Approximate values: calculated results with some random noise added.

For the interface of InGaP (In content 68.75%) with InGaAs (In content 75%), pseudomorphic on InP(001), the approximate HSE06 with spin–orbit coupling valence band lineup (In$_{0.6875}$Ga$_{0.3125}$P measured from In$_{0.75}$Ga$_{0.25}$As) is about -0.12 eV.
What does approximate dielectric-dependent hybrid with spin–orbit coupling give for the valence band lineup (Na$_{0.5}$Ag$_{0.5}$Ta$_{0.75}$Sb$_{0.25}$O$_{3}$ measured from KTaO$_{3}$) of the interface of Na$_{0.5}$Ag$_{0.5}$Ta$_{0.75}$Sb$_{0.25}$O$_{3}$ with KTaO$_{3}$, pseudomorphic on KTaO$_{3}$(001)? 0.34 eV.
The valence band lineup (In$_{0.25}$Al$_{0.75}$As$_{0.4375}$P$_{0.5625}$ measured from AlAs$_{0.625}$P$_{0.375}$) that approximate HSE06 with spin–orbit coupling assigns to the interface of In$_{0.25}$Al$_{0.75}$As$_{0.4375}$P$_{0.5625}$ with AlAsP (P content 37.5%), pseudomorphic on GaAs(001) is about 0.1 eV.
Here the valence band lineup (GaAs$_{0.9375}$P$_{0.0625}$ measured from In$_{0.125}$Ga$_{0.875}$As$_{0.625}$P$_{0.375}$) for the interface of GaAsP (P content 6.25%) with In$_{0.125}$Ga$_{0.875}$As$_{0.625}$P$_{0.375}$, pseudomorphic on GaAs(001) is given by approximate HSE06 with spin–orbit coupling as 0.26 eV.
For the interface of AlGaP (Al content 93.75%) with InGaAs (In content 25%), pseudomorphic on GaAs(110), the approximate HSE06 with spin–orbit coupling valence band lineup (Al$_{0.9375}$Ga$_{0.0625}$P measured from In$_{0.25}$Ga$_{0.75}$As) is -1.1 eV.
Checked the approximate HSE06 with spin–orbit coupling valence band lineup (InP measured from In$_{0.3125}$Al$_{0.6875}$As$_{0.875}$P$_{0.125}$) for InP/In0.3125Al0.6875As0.875P0.125 on InP(001) and got about 0.01 eV.
As for the interface of CdTe with HgCdTe (Hg content 43.75%), pseudomorphic on CdTe(001), the valence band lineup (CdTe measured from Hg$_{0.4375}$Cd$_{0.5625}$Te) with approximate HSE06 with spin–orbit coupling comes out at about -0.45 eV.
The predicted valence band lineup (In$_{0.875}$Al$_{0.125}$Sb measured from Cd$_{0.625}$Mg$_{0.375}$Se$_{0.125}$Te$_{0.875}$) for the interface of InAlSb (In content 87.5%) with Cd$_{0.625}$Mg$_{0.375}$Se$_{0.125}$Te$_{0.875}$, pseudomorphic on InSb(110), using approximate HSE06 with spin–orbit coupling, is about 1.01 eV.
Modelling the interface of In$_{0.1875}$Ga$_{0.8125}$As$_{0.375}$P$_{0.625}$ with GaAs, pseudomorphic on GaAs(001) with approximate HSE06 with spin–orbit coupling, one finds that the valence band lineup (In$_{0.1875}$Ga$_{0.8125}$As$_{0.375}$P$_{0.625}$ measured from GaAs) is -0.10 eV.
For the valence band lineup (In$_{0.5625}$Ga$_{0.4375}$As$_{0.8125}$P$_{0.1875}$ measured from In$_{0.4375}$Ga$_{0.5625}$As) of the interface of In$_{0.5625}$Ga$_{0.4375}$As$_{0.8125}$P$_{0.1875}$ with InGaAs (In content 43.75%), pseudomorphic on InP(001), approximate HSE06 with spin–orbit coupling yields about -0.1 eV.
